formula, space group, case, functional, result
tetragonal RhAuZn2(110), "I4/mmm, no. 139", -, ML-RPBE, adsorption energy of H by RPBE -0.16 eV
tetragonal YPtSn3(100), "I4mm, no. 107", -, "ML-BEEF-vdW, on RPBE's structures", adsorption energy of H by BEEF-vdW 0.03 eV
V2Pd3Zn, P-3m1, (0001) surface, an ML model of the study of adsorption in HSE06 (starting from r2SCAN's structures), adsorption energy of H by HSE06 -0.16 eV
tetragonal BaLa2CdO5(102), "I4/mcm, no. 140", -, ML-RPBE, adsorption energy of C by RPBE 4.05 eV
hexagonal niobium monosulfide(10-10), "P6_3/mmc, no. 194", -, ML-RPBE, adsorption energy of H by RPBE -0.24 eV
trigonal Rh2PtGa3(0001), "P-3m1, no. 164", -, ML-RPBE, adsorption energy of CO by RPBE -0.72 eV
trigonal BaCa2Sb2(01-11), "P-3m1, no. 164", -, an ML model of the study of adsorption in HSE06+D4 (starting from r2SCAN's structures), adsorption energy of H by HSE06+D4 0.91 eV
tetragonal Zr3CuSn2Sb2(100), "I4/mmm, no. 139", -, ML-r2SCAN meta-GGA, adsorption energy of H by r2SCAN -0.71 eV
monoclinic LaRhCd3(10-2), "P2_1/m, no. 11", -, an ML model of the study of adsorption in HSE06+D4 (starting from r2SCAN+rVV10's structures), adsorption energy of H by HSE06+D4 -0.47 eV
trigonal Pd5C3Bi(0001), "P-3, no. 147", -, an ML model of the study of adsorption in HSE06+D4 (starting from r2SCAN's structures), adsorption energy of CO by HSE06+D4 -1.11 eV
rhombohedral NiGaB(10-11), "R-3m, no. 166", -, ML-RPBE, adsorption energy of H by RPBE -0.19 eV
cubic La2Y2Pt3(110), "I2_13, no. 199", -, ML-r2SCAN meta-GGA, adsorption energy of F by r2SCAN -3.20 eV
Ta6PtAl, Pm-3, (111) surface, ML-RPBE, adsorption energy of H by RPBE -0.90 eV
monoclinic Ba2TiPtSe6(11-3), "P2_1/c, no. 14", -, ML-RPBE, adsorption energy of H by RPBE 0.06 eV
monoclinic LiBe2AlTe4(010), "Pc, no. 7", -, ML-RPBE, adsorption energy of C by RPBE 4.43 eV
hexagonal YPd2Ga(10-13), "P6_3/mmc, no. 194", -, ML-RPBE, adsorption energy of O by RPBE -1.53 eV
orthorhombic LiNi3Cu4In8(010), "Immm, no. 71", -, ML-RPBE, adsorption energy of CO by RPBE -1.15 eV
triclinic Sr3YFe4Ge12(112), "P-1, no. 2", -, an ML model of the study of adsorption in HSE06 (starting from r2SCAN's structures), adsorption energy of CO by HSE06 -1.76 eV
hexagonal HfSnCo6(0001), "P-6m2, no. 187", -, ML-RPBE, adsorption energy of S by RPBE -2.12 eV
orthorhombic TiGa5(131), "Cmmm, no. 65", -, ML-r2SCAN meta-GGA, adsorption energy of O by r2SCAN -1.03 eV
monoclinic DyMgGa(20-1), "C2/m, no. 12", -, ML-RPBE, adsorption energy of H by RPBE -0.34 eV
PdSn2, Fm-3m, (111) surface, an ML model of the study of adsorption in HSE06 (starting from r2SCAN's structures), adsorption energy of H by HSE06 0.24 eV
trigonal LaCu5Si(01-11), "P3, no. 143", -, ML-r2SCAN meta-GGA, adsorption energy of H2O by r2SCAN -0.86 eV
monoclinic Hf3Ta4Be2Si2C3(021), "P2, no. 3", -, an ML model of the study of adsorption in HSE06+D4 (starting from r2SCAN's structures), adsorption energy of OH by HSE06+D4 -2.39 eV
rhombohedral Ta6Si2CN(0001), "R32, no. 155", -, ML-RPBE, adsorption energy of N by RPBE -1.98 eV
orthorhombic dimolybdenum nitride(111), "Pbcn, no. 60", -, an ML model of the study of adsorption in HSE06+D4 (starting from r2SCAN's structures), adsorption energy of H by HSE06+D4 -1.17 eV
hexagonal Mn4Ni5Te4Se(10-10), "P6_3/m, no. 176", -, ML-RPBE, adsorption energy of H by RPBE -0.26 eV
VNiIr, P63/mmc, (11-20) surface, an ML model of the study of adsorption in HSE06+D4 (starting from r2SCAN's structures), adsorption energy of H by HSE06+D4 -1.03 eV
monoclinic Zr2Au5In3(10-1), "C2/c, no. 15", -, ML-r2SCAN meta-GGA, adsorption energy of OOH by r2SCAN 2.44 eV
monoclinic LiP4N5(31-2), "C2/m, no. 12", -, ML-RPBE, adsorption energy of C by RPBE 3.71 eV
La5Mn3N8, P4/mmm, (101) surface, an ML model of the study of adsorption in HSE06 (starting from r2SCAN's structures), adsorption energy of H by HSE06 -1.00 eV
cubic Cs2LiLaAt6(410), "Fm-3m, no. 225", -, an ML model of the study of adsorption in HSE06+D4 (starting from r2SCAN+rVV10's structures), adsorption energy of S by HSE06+D4 0.30 eV